Rough figures, taken from calculations and perturbed at random

α-Al2O3, zinc on the aluminum site next to the aluminum vacancy | approximate HSE06 (remark: Zn_Al–v_Al(0) can rearrange into a lower defect; Zn_Al–v_Al can rearrange into a lower defect; the host may rearrange around v_Al(+1); v_Al can rearrange into a lower defect) | energy released by the reaction Zn_Al(-1) + v_Al(+1) → Zn_Al–v_Al(0): 0.2 eV
monoclinic ZrO2, Si on Zr's site next to Ti on Zr's site | approximate HSE06 | binding energy (positive if they attract) (between neutral defects): 0.39 eV
polar orthorhombic HfO2, F_O-Y_Hf complex | approximate HSE06 | pair binding energy at total charge 0: 0.17 eV
4H-SiC, B on C's site next to S on C's site | approximate HSE06 | fixed-charge binding energy for B_C(-1) + S_C(0) → B_C–S_C(-1): 0.14 eV
diamond, Be on the C sublattice immediately neighbouring the H_i defect | approximate HSE06 | neutral binding energy: 4.32 eV
periclase (MgO), Al_Mg-Li_Mg pair | approximate HSE06 | pair binding energy (Al_Mg(+1) + Li_Mg(-1) → Al_Mg–Li_Mg(0)): 0.02 eV
rutile TiO2 (P42/mnm), V_O vacancy next to a H_i interstitial | approximate HSE06 (remark: sensitive to the host's soft mode; the atom fills the vacancy) | +1/0 charge-state transition energy above the VBM: 3.1 eV
HfZrO4 (Pc), first-neighbour pair formed by a single Y atom replacing Hf and the W_Hf substitutional defect, an ordered alloy | approximate HSE06 (remark: some electrons of W_Hf–Y_Hf(-5) may be the host's own; W_Hf–Y_Hf(-5) may not be converged; some electrons of W_Hf(-6) may be the host's own; W_Hf(-6) may not be converged; the host may rearrange around W_Hf(-6)) | binding energy (positive if they attract) (Fermi level at the conduction band's bottom): -0.62 eV
β-Si3N4 (P63/m), complex of Ge at a site normally held by Si and Ge occupying one Si site at nearest-neighbour separation | approximate HSE06 | pair binding energy (Ge_Si(-2) + Ge_Si(0) → Ge_Si–Ge_Si(-2)): 0.05 eV
Cu2O, Zn in interstitial configuration in the 0 charge state, cuprite | approximate HSE06 | kinetic barrier to long-range diffusion (in all three dimensions): 1.35 eV
c-BAs, Be on the B sublattice with the As-on-B substitution as its nearest neighbour | approximate HSE06 | binding energy for all-neutral constituents: 1.74 eV
wurtzite GaN, Cd on Ga's site next to Cd on Ga's site | approximate HSE06 | binding energy evaluated at mid-gap: -0.39 eV
fcc Ir, He(i) | approximate r2SCAN | migration energy (in all three dimensions): 0.13 eV
WC-type TaN, interstitially diffusing O | approximate r2SCAN (remark: In r2SCAN a form with the displaced host atom further from the guest, or the host further rearranged, lies up to 2.0 eV below the lowest compact form) | migration barrier (along [0 0 1]): 3.94 eV
α-quartz SiO2 (P3221), Ga_Si-P_Si complex | approximate HSE06 | binding energy (positive if they attract) (Ga_Si(-1) + P_Si(+1) → Ga_Si–P_Si(0)): 1.35 eV
GaSb, Mg in interstitial configuration in the +2 charge state, zinc-blende | approximate r2SCAN | kinetic barrier to long-range diffusion (in all three dimensions): 0.68 eV
InGaZnO4 (P2/m), complex of Al at a Ga site and the O vacancy, an ordered alloy | approximate HSE06 | binding energy (Fermi level at mid-gap): -0.19 eV
cubic GaAs, Mg-on-Ga substitution paired with an empty As lattice site at nearest-neighbour distance | approximate HSE06 (remark: v_As can rearrange into a lower defect) | binding energy (positive if they attract) (Mg_Ga(-1) + v_As(0) → Mg_Ga–v_As(-1)): 0.55 eV
LaAlO3 (R-3c), interstitial Ga diffusion, rhombohedral, charge +1 | approximate HSE06 | rate-limiting migration barrier (in all three dimensions): 0.82 eV
ZrSiO4 (I41/amd), interstitial lanthanum diffusion, zircon-type, charge +3 | approximate r2SCAN (remark: In r2SCAN a form with the displaced host atom further from the guest, or the host further rearranged, lies up to 0.2 eV below the lowest compact form) | migration barrier (along [0 0 1]): 1.78 eV
bixbyite Sc2O3, nearest-neighbour pair of F on the O sublattice and F on the O sublattice | approximate HSE06 | ε(-1/-2) − E_V: 5.58 eV
Si-I, complex of the In_Si substitutional defect and one Pt atom in place of a host Si atom at nearest-neighbour separation | approximate HSE06 | binding energy (positive if they attract) (In_Si(0) + Pt_Si(+1) → In_Si–Pt_Si(+1)): 0.97 eV
zinc-blende SiGe, nearest-neighbor pair of the Si vacancy and Sn replacing a Ge atom, an ordered alloy | approximate HSE06 (remark: Sn_Ge(0) can rearrange into a lower defect) | binding energy (positive if they attract) (Fermi level at the valence band's top): 0.62 eV
SnO2 (P42/mnm), Ru_int carrying total charge +3, rutile, unpaired electrons: 1 | approximate r2SCAN (remark: r2SCAN's barrier changed by -0.32 eV from the smaller supercell to the larger, so it may not be converged in the cell's size; If the spin changes on the way, to 3 unpaired electrons, the barrier in r2SCAN could be as low as 1.95 eV; If the spin changes on the way, to 3 unpaired electrons, the barrier in HSE06 could be as low as 2.03 eV) | migration energy (along [1 -1 0]): 1.84 eV
rutile GeO2, Sc_Ge-V_Ge pair with charge -5 | approximate r2SCAN (remark: The guest and the vacancy have formal charges of one sign, so they may repel, and be kept together only by the definition) | rate-limiting migration barrier (along [0 0 1]): 2.82 eV
wurtzite AlN, single Mg atom replacing Al next to B on the Al sublattice | approximate HSE06 | neutral complex dissociation energy: 0.91 eV
2H-MoS2, nearest-neighbor pair of O replacing a S atom and a N_S substitution | approximate HSE06 (remark: N_S–O_S(0) has its parts in two layers) | complex binding energy for total charge 0: 0.22 eV
wurtzite ZnO, complex of an empty O lattice site and In at a site normally held by Zn at nearest-neighbour separation | approximate HSE06 | Fermi-level-dependent binding energy at the conduction band's bottom: 0.58 eV
beta-Ga2O3 (C2/m), 1NN complex of the Sn-on-Ga substitution with one Fe atom in place of a host Ga atom | approximate HSE06 | reaction energy gain for Fe_Ga(-1) + Sn_Ga(+1) → Fe_Ga–Sn_Ga(0): 0.59 eV
h-BN (P63/mmc), B on N's site next to Be on B's site | approximate HSE06 (remark: B_N–Be_B(+1) may not be converged) | +1/0 level, VBM-referenced: 1.65 eV